Estimated by a model fitted to DFT

Crystal & Theory & Remark & Work of separation W$_{sep}$ [J/m2] \\
\hline
cubic Rb$_{2}$S(111)/rhombohedral Ge$_{4}$As$_{2}$Te$_{7}$(0001) interface & ML-estimated r2SCAN+rVV10 & - & 0.2 \\
CrB-type NiB(010)/cubic TbHg(110) interface & ML-estimated r2SCAN+rVV10 & - & 2.8 \\
Hf(0001)–VB(101) (CrB structure) interface & ML-estimated r2SCAN+rVV10 & this method has passed no lab check, and failed one on pairs that react & 4.6 \\
Cd(0001)–Sr-terminated SrZrO$_{3}$(010) (orthorhombic perovskite structure) interface & ML-estimated r2SCAN+rVV10 & this method failed a lab check: a work of adhesion's change between two substrates & 0.7 \\
CsCl-type SmRh(110)/fcc Cu(100) interface & ML-estimated r2SCAN+rVV10 & - & 3 \\
Cu(001) on BN(110) (zinc blende structure) & ML-estimated r2SCAN+rVV10 & this method failed its lab check & 1.4 \\
orthorhombic W$_{2}$C(010)/cubic ZrB$_{12}$(111) interface & ML-estimated r2SCAN+rVV10 & - & 5.3 \\
cubic LaRh$_{2}$(110)/NaTl-type LiGa(111) interface & ML-estimated r2SCAN+rVV10 & - & 2.3 \\
cubic Mo$_{3}$Ga(110)/hexagonal Mg(0001) interface & ML-estimated r2SCAN+rVV10 & - & 2.7 \\
double perovskite Ca$_{3}$WO$_{6}$(10$\bar{1}$)/spinel Mg$_{2}$GeO$_{4}$(110) interface & ML-estimated r2SCAN+rVV10 & - & 3 \\
cubic ScAl$_{3}$(110)/cubic Na$_{2}$Se(110) interface & ML-estimated r2SCAN+rVV10 & this method failed a lab check: work of separation & 0.8 \\
cubic SrPd$_{2}$(110)/tetragonal Zr$_{3}$Te(100) interface & ML-estimated r2SCAN+rVV10 & - & 2.7 \\
D022 NbGa$_{3}$(101)/orthorhombic Ni$_{2}$Ge(001) interface & ML-estimated r2SCAN+rVV10 & - & 3.5 \\
body-centered tetragonal In(101)/cubic BP(111)B interface & ML-estimated r2SCAN+rVV10 & this method failed a lab check: work of separation & 1.5 \\
tetragonal Mo$_{2}$B(001)/tetragonal Cu$_{2}$WS$_{4}$(001) interface & ML-estimated r2SCAN+rVV10 & this method failed a lab check: work of separation & 2.3 \\
F-43m CdSe(111)A on P63/mmc WS2(0001) & ML-estimated r2SCAN+rVV10 & - & 0.3 \\
Fm-3m SnF3(110) on P63/mmc WSe2(0001) & ML-estimated r2SCAN+rVV10 & - & 0.2 \\
β-W(100)/orthorhombic Ir$_{2}$Si(100) interface & ML-estimated r2SCAN+rVV10 & - & 6 \\
layered LiNbO$_{2}$(0001)/olivine-type Ca$_{2}$GeO$_{4}$(010) interface & ML-estimated r2SCAN+rVV10 & - & 1.5 \\
cubic BaSnO$_{3}$(110)/trigonal BaMg$_{2}$Bi$_{2}$(0001) interface & ML-estimated r2SCAN+rVV10 & - & 1.2 \\
Ca(001)–Mo$_{2}$C(111) (ζ-Fe2N structure) interface & ML-estimated r2SCAN+rVV10 & this method has passed no lab check, and failed one on pairs that react & 2.2 \\
bcc Ta(110)/hexagonal Ru$_{7}$B$_{3}$(11$\bar{2}$0) interface & ML-estimated r2SCAN+rVV10 & - & 6.3 \\
Cmc21 WP2(010) on R-3c Ga2O3(01-12) & ML-estimated r2SCAN+rVV10 & this method failed a lab check: work of separation & 0.8 \\
cubic TbHg(100)/tetragonal BiOF(001) interface & ML-estimated r2SCAN+rVV10 & this method failed a lab check: work of separation & 2.4 \\